Q: What does ML-r2SCAN+U give for Sr4NbCoTeO7 (Pbcn) (at 300 K)?
A: The isochoric heat capacity per unit volume is 2.2 MJ/(m³ K).